ML estimates for real and hypothetical materials (not first-principles results)

When RuAl/a-HfSiO$_{4}$ is calculated with ML-DFT-r2SCAN (remark: a learned potential made the glass; this method failed a lab check), the effective work function (EWF) is 4.21 eV.

We ran ML-RPBE on the (012) surface plane of Rh$_{2}$Ca$_{3}$Se$_{3}$O$_{4}$ (Fmmm) and found that its O adsorption energy (RPBE) is 1.23 eV.

When the YB$_{2}$/SiGe(001) contact is calculated with ML-r2SCAN with HSE06 band edges (remark: this method failed a lab check), the n-type SBH is 0.52 eV.

When $\mathrm{Cu_{U}}$ in UCu$_{2}$Tl$_{2}$S$_{4}$ (C2/m) is calculated with ML-DFT-HSE06 (remark: further charges may be stable), the donor level (+/0) above E$_{v}$ is 0.07 eV.

When PaFe$_{3}$O$_{8}$ (Cm) is calculated with ML-r2SCAN+U, the Drude plasma energy ħΩ_p is 0.94 eV.

When the (101) surface plane of Ga$_{2}$MgTe$_{4}$ (I$\bar{4}$) is calculated with ML-DFT-r2SCAN, the surface energy per unit area is 0.40 J m-2.

When Co$_{4}$VLi$_{6}$BaF$_{18}$ (P$\bar{3}$m1) is calculated with ML-r2SCAN+U, the electron effective mass is 24.1 m_0.

We ran ML-r2SCAN+rVV10 on amorphous Ge64Ti22Zr10Bi4 oxide (remark: a learned potential made the glass) and found that its ΔE$_{form}$ is -2.23 eV atom⁻¹.

We ran ML-DFT-HSE06 on the (011) surface of ScOF (Fddd) (from the bulk band edges) and found that its valence band maximum below the vacuum level is 8.08 eV.

When the (110) surface plane of Co$_{2}$VTi (P4/mmm) is calculated with ML-DFT-r2SCAN, the work function Φ is 4.28 eV.

We ran ML-r2SCAN+rVV10 with HSE06 band edges on the Sn-ended CaSnO$_{3}$(010)/Cu(111) interface and found that its n-type SBH is 1.44 eV.

We ran ML-DFT-r2SCAN on Ru$_{4}$CoBe$_{3}$O$_{12}$ (P$\bar{6}$m2) and found that its enthalpy of formation is -1.64 eV atom⁻¹.

When a-As$_{59}$Sb$_{41}$ is calculated with ML-DFT-HSE06 (remark: a learned potential made the glass), the predicted E$_{gap}$ (excl. tail states) is 1.36 eV.

When Ni$_{6}$Zn$_{9}$Ti$_{5}$Ca$_{2}$ (Immm) is calculated with ML-DFT-r2SCAN, the B$_{0}$ is 107 GPa.

When a-(La$_{2}$O$_{3}$)$_{0.57}$(ZrO$_{2}$)$_{0.347}$(Al$_{2}$O$_{3}$)$_{0.083}$ is calculated with ML-r2SCAN+rVV10 (remark: a learned potential made the glass), the mass density ρ$_{m}$ is 5.87 g/cm^3.

We ran ML-r2SCAN+rVV10 on a-Ni$_{24}$Ba$_{8}$Ge$_{23}$Te$_{45}$ (remark: a learned potential made the glass) and found that its mass density ρ$_{m}$ is 5.75 g/cm^3.

When the (10$\bar{1}$4) surface plane of Au$_{5}$Pt$_{6}$Sn$_{4}$Cs$_{2}$ (R$\bar{3}$m) is calculated with ML-r2SCAN+rVV10, the work function Φ is 3.81 eV.

We ran ML-DFT-r2SCAN on Mn solute in Ag at 650 K and found that its segregation free energy at grain boundaries (ΔF$_{seg}$) is -0.01 eV.

When a-Nb$_{23}$Si$_{52}$Se$_{25}$ is calculated with ML-DFT-r2SCAN (remark: a learned potential made the glass), the ε$_{s}$ is 14.8.

We ran ML-r2SCAN with HSE06 band edges on Ga on 3C-SiC(110) (remark: this method failed a lab check) and found that its n-type SBH is 0.74 eV.

When Al$_{2}$Ga$_{3}$Sc (Cmmm) is calculated with ML-DFT-r2SCAN, the predicted VBM–CBM gap is 0.00 eV.

We ran ML-r2SCAN with HSE06 band edges on the LaPt$_{5}$/InGaAs$_{2}$(110) contact (remark: this method failed a lab check) and found that its n-type SBH is -0.01 eV.

When ScTh$_{2}$YSeO$_{10}$ (Pmmm) is calculated with ML-DFT-HSE06, the predicted VBM–CBM gap is 3.55 eV.

We ran ML-DFT-r2SCAN on LaRbTe$_{2}$O$_{8}$ (C2/c) and found that its electron effective mass is 0.62 m_0.

We ran ML-DFT-r2SCAN on InRe on amorphous ZrO2 (remark: a learned potential made the glass; this method failed a lab check) and found that its effective work function (EWF) is 4.05 eV.

When Ba4Sr2Co3O9 (C2/c) is calculated with ML-r2SCAN+U and HSE06, the static relative permittivity is 17.9.

We ran ML-r2SCAN+rVV10 on Cs$_{3}$Ge$_{2}$Br$_{4}$Cl$_{3}$ (Imm2) and found that its enthalpy of formation is -1.52 eV atom⁻¹.

When $\mathrm{N_{Te}}$ in CuSrTeF (P4/nmm) is calculated with ML-r2SCAN with HSE06 band edges (remark: further charges may be stable), the acceptor ionization energy (0/-) is 0.52 eV.

We ran ML-DFT-r2SCAN on Cs$_{2}$LiIrC$_{6}$N$_{6}$ (Fm$\bar{3}$m) (remark: without LO-TO splitting) and found that its highest-frequency Γ mode without LO–TO splitting is 2298 cm^-1.

When NpLa$_{3}$Rb$_{3}$Te$_{8}$ (R$\bar{3}$m) is calculated with ML-r2SCAN+rVV10, the m$_{h}$ is 1.99 m_0.

We ran ML-r2SCAN+rVV10 on a cubic Ge(110)/cubic PbSe(100) stack (remark: this method failed a lab check) and found that its work of interfacial separation is 0.69 J m-2.

We ran ML-r2SCAN+rVV10 on the (0001) surface plane of Mn$_{3}$Mo (P6$_{3}$/mmc) and found that its work function Φ is 4.56 eV.